Surrogate-model predictions

rhombohedral B₁₃C₂(0001) covered by orthorhombic LaRh(010) by surrogate r2SCAN+rVV10 → work per unit area to separate the interface into two free surfaces 3.06 J/m^2
fcc Au(111) covered by CrB-type TaB(010) by surrogate r2SCAN+rVV10 → work per unit area to separate the interface into two free surfaces 3.81 J/m^2
I41md NbP(101) on P4/mmm TaRu(101) by surrogate r2SCAN+rVV10 → work per unit area to separate the interface into two free surfaces 4.02 J/m^2
rhombohedral InSe(0001) covered by fcc Ni(111) by surrogate r2SCAN+rVV10 (remark: this method failed a lab check: work of separation) → work per unit area to separate the interface into two free surfaces 1.08 J/m^2